{"compound": "triclinic C10H12N2O2", "space_group": "P-1", "method": "ML-r²SCAN", "heat of formation [eV/atom]": -0.20}
{"compound": "triclinic C14H19IN2", "space_group": "P-1", "method": "ML-HSE", "estimated VBM–CBM gap [eV]": 3.85}